A fitted model's guesses (not first-principles results)

With ML-DFT-HSE06, we obtain for calcium metasilicate in No. 15 an electronic permittivity of 2.61.
With ML-DFT-HSE06, we obtain for calcium tungstate in No. 4 an electronic permittivity of 4.00.
With ML-DFT-r2SCAN, we obtain for ScPdSbO<sub>6</sub> in No. 149 an electronic permittivity of 5.74.
With ML-DFT-r2SCAN, we obtain for DyHoMoO<sub>6</sub> in No. 15 an electronic permittivity by r2SCAN of 4.70.
With ML-DFT-HSE06, we obtain for Rb<sub>18</sub>Ca<sub>3</sub>Al<sub>2</sub>F<sub>30</sub> in No. 148 an electronic permittivity of 1.92.
With ML-r2SCAN and r2SCAN+rVV10, we obtain for Hf3Zn2Se3S7 in P-3 an electronic permittivity of 7.35.
Calculations on SrIrF<sub>6</sub> in No. 148 with ML-DFT-r2SCAN yield an electronic permittivity of 2.49.
With ML-DFT-r2SCAN, we obtain for Ba3SnS4 in Pmm2 an electronic permittivity by r2SCAN of 6.23.
With ML-DFT-HSE06, we obtain for NaPS<sub>2</sub> in No. 14 an electronic permittivity of 4.32.
With ML-DFT-HSE06, we obtain for Fe<sub>5</sub>Ni<sub>3</sub>P<sub>14</sub>O<sub>46</sub> in No. 146 an electronic permittivity of 3.21.
Calculations on Rb<sub>4</sub>Tl<sub>2</sub>Te<sub>9</sub> in No. 144 with ML-DFT-r2SCAN yield an electronic permittivity by r2SCAN of 8.5.
With ML-DFT-HSE06, we obtain for YScAl<sub>5</sub>Ga<sub>5</sub>N<sub>12</sub> in No. 12 an electronic permittivity of 4.96.
With ML-PBE0, we obtain for RbCaTiOF<sub>5</sub> in No. 74 an electronic permittivity of 2.17.
With ML-DFT-r2SCAN, we obtain for Pa<sub>2</sub>AlOF<sub>17</sub> in No. 12 an electronic permittivity by r2SCAN of 2.22.
With ML-DFT-r2SCAN, we obtain for Ca<sub>2</sub>GaVO<sub>6</sub> in No. 14 an electronic permittivity of 5.86.
With ML-DFT-HSE06, we obtain for LiGe3P3 in Pbam an electronic permittivity of 9.7.
With ML-r2SCAN and HSE06, we obtain for SrGa<sub>2</sub>FeSnAs<sub>2</sub>O<sub>14</sub> in No. 149 an electronic permittivity of 4.20.
Calculations on KAsP2S7 in C2 with ML-r2SCAN and HSE06 yield an electronic permittivity of 5.01.
With ML-HSEsol, we obtain for CsNaPbS2 in C2/m an electronic permittivity of 4.24.
With ML-DFT-r2SCAN, we obtain for SiBi in C2/m an electronic permittivity by r2SCAN of 14.5.
With ML-DFT-HSE06, we obtain for Al<sub>3</sub>In<sub>4</sub>Ga<sub>9</sub>As<sub>16</sub> in No. 12 an electronic permittivity of 10.6.
With ML-r2SCAN and HSE06, we obtain for Cs<sub>3</sub>Ca<sub>2</sub>XeF<sub>15</sub> in No. 6 an electronic permittivity of 2.33.
With ML-DFT-r2SCAN, we obtain for ordered PbSe<sub>0.8</sub>S<sub>0.2</sub> in No. 44 an electronic permittivity by r2SCAN of 16.7.
Calculations on V<sub>3</sub>O<sub>6</sub>(AsO<sub>4</sub>) in No. 2 with ML-r2SCAN+U and HSE06 yield an electronic permittivity of 4.61.